Note: every value here is a machine-learned estimate of the named method's result; none was calculated or measured. Some random noise has been added.

Result for an interface holding 9.4e14 atoms/cm² of Ti between Au(001) and IrO2(100) (rutile structure) (remark: this method has passed no lab check, and failed one on pairs that react), surrogate r2SCAN+rVV10 level, relaxed work of separation (cost per unit area of detaching the film, with the impurity on the more favourable face): 1.8 J/m2.
Within the surrogate r2SCAN+rVV10 approximation, the relaxed work of adhesion for the Mo(110)/LaAlO3(10-10) (rhombohedral perovskite structure) boundary decorated with O at 0.70 monolayer coverage (remark: this method failed a lab check: a work of adhesion's change between two substrates) takes the value 1.4 J/m2.
Modelling Sn(100) bonded to Ti-ended Ti3SiC2(0001) (312 MAX structure) with 12.3 O atoms per square nanometre in between (remark: this method has passed no lab check, and failed one on pairs that react) with surrogate r2SCAN+rVV10, one finds that the separation energy per unit area (after relaxation, impurity kept on the side that minimizes the energy) is 0.63 J/m2.
Here the relaxed work of separation (impurity left on the energetically preferred surface) for an interface holding 9.7e14 H atoms per square centimetre between Al(001) and B-ended aluminium diboride-type AlB2(0001) (remark: this method has passed no lab check, and failed one on pairs that react) is given by surrogate r2SCAN+rVV10 as about 1.4 J/m2.
Within surrogate r2SCAN+rVV10, the relaxed work of separation (cost per unit area of detaching the film, with the impurity on the more favourable face) for the Cu(001)-on-zircon-type HfSiO4(101) interface carrying 6.0 atoms of O per square nanometre (remark: this method failed a lab check: a work of adhesion's change between two substrates) comes to 1.04 J/m².
For an interface holding H at 12.2 atoms per nm² between CoAl(110) and C54-type TiSi2(111) (remark: this method has passed no lab check, and failed one on pairs that react), surrogate r2SCAN+rVV10 gives the work of separation as 1.5 J/m2.
